A fitted model's guesses for known or invented materials.

compound, space group, functional, ionisation energy [eV]
(001)-oriented triclinic Ac1 Li1 O8 W2 surface, P-1, ML-DFT-r2SCAN, 7.51